These calculated values have been blurred a little, so none is exact

compound & symmetry & case & method & binding energy Eb (isolated defects minus complex) for La_{Hf}[1-] + H_{i}[1-] -> (La_{Hf}-H_{i})[2-] [eV] \\
\hline
HfO2 & Pca21 & La on Hf's site next to interstitial H & approximate HSE06 & 0.84 \\